crystal & functional & remark & electron barrier [eV] \\
\hline
amorphous P0.8Si0.2O1.6/4H-SiC heterojunction & ML-r2SCAN with hybrid band edges & a learned potential made the glass; this method failed a lab check & 4.38 \\
amorphous La0.7B0.3O1.5 on Ge & ML-r2SCAN with hybrid band edges & a learned potential made the glass; this method failed a lab check & 3.15 \\
amorphous Nb0.9Sc0.1O2.4/WSe2 monolayer heterojunction & ML-r2SCAN with hybrid band edges & a learned potential made the glass; this method failed a lab check & -0.37 \\
amorphous Ta0.7Al0.3O2.2/Ge heterojunction & ML-r2SCAN with hybrid band edges & a learned potential made the glass; this method failed a lab check & 1.91 \\
amorphous SnS2/GaN heterojunction & ML-r2SCAN with hybrid band edges & a learned potential made the glass; this method failed a lab check & 0.11 \\
amorphous Ga0.8Hf0.2O1.37Sb0.15/GaN heterojunction & ML-r2SCAN with hybrid band edges & a learned potential made the glass; this method failed a lab check & 0.59 \\
amorphous La0.7Ta0.3O1.8/4H-SiC heterojunction & ML-r2SCAN with hybrid band edges & a learned potential made the glass; this method failed a lab check & 0.40 \\
amorphous Sc0.7Si0.3O1N0.43 on monolayer MoTe2 & ML-r2SCAN with hybrid band edges & a learned potential made the glass; this method failed a lab check & 1.88 \\
amorphous Hf2Nb2O9 on monolayer WSe2 & ML-r2SCAN with hybrid band edges & a learned potential made the glass; this method failed a lab check & 0.14 \\
amorphous AlTaO4 on monolayer MoSe2 & ML-r2SCAN with hybrid band edges & a learned potential made the glass; this method failed a lab check & 1.14 \\
amorphous B0.9P0.1O1.6/MoS2 monolayer heterojunction & ML-r2SCAN with hybrid band edges & a learned potential made the glass; this method failed a lab check & 3.65 \\
amorphous Ta0.7La0.3O2.2/In2AsP heterojunction & ML-r2SCAN with hybrid band edges & a learned potential made the glass; this method failed a lab check & 2.57 \\
amorphous Ga0.5Ge0.5O1.27N0.32/GaN heterojunction & ML-r2SCAN with hybrid band edges & a learned potential made the glass; this method failed a lab check & 0.57 \\
amorphous La0.9Si0.1O0.94N0.4/4H-SiC heterojunction & ML-r2SCAN with hybrid band edges & a learned potential made the glass; this method failed a lab check & -0.05 \\
amorphous La0.6Sc0.4O1.5/WS2 monolayer heterojunction & ML-r2SCAN with hybrid band edges & a learned potential made the glass; this method failed a lab check & 3.34 \\
amorphous Zr0.9Al0.1O1.95/4H-SiC heterojunction & ML-r2SCAN with hybrid band edges & a learned potential made the glass; this method failed a lab check & 0.41 \\